# Learned estimates of DFT results for materials that may not exist

Formula & Space group & Theory & Shear modulus G [GPa] \\
\hline
InVTe$_{2}$O$_{8}$ & P2$_{1}$/c, no. 14 & ML-r2SCAN+U & 30 \\
SrZnGa$_{2}$S$_{5}$ & P$\bar{1}$, no. 2 & ML-DFT-r2SCAN & 22 \\